Surrogate-model predictions

## hexagonal Nb3S4(10-10) grown on cubic InSb(100)
ML-r2SCAN+rVV10 results
remark: this method failed a lab check: work of separation
work of separation: 1.24 J/m²

## WC-type MoP(10-10) grown on hexagonal MgB2(10-11)
ML-r2SCAN+rVV10 results
work of separation: 2.23 J/m²

## delafossite PtCoO2(01-12) grown on orthorhombic Au2O3(110)
ML-r2SCAN+rVV10 results
remark: this method failed a lab check: work of separation
work of separation: 1.81 J/m²

## hexagonal TiSe(10-10) grown on hexagonal NiSb(0001)
ML-r2SCAN+rVV10 results
work of separation: 1.85 J/m²

## P4/mmm CoPt(100) on R-3m SrSn2As2(0001)
ML-r2SCAN+rVV10 results
work of separation: 2.12 J/m²

## β-Ta2N(0001) grown on hexagonal Sm(0001)
ML-r2SCAN+rVV10 results
work of separation: 3.54 J/m²

## cubic YPt3(110) grown on tetragonal BiOBr(001)
ML-r2SCAN+rVV10 results
remark: this method failed a lab check: work of separation
work of separation: 0.86 J/m²

## tetragonal KAlF4(001) grown on β-TeO3(01-12)
ML-r2SCAN+rVV10 results
work of separation: 0.27 J/m²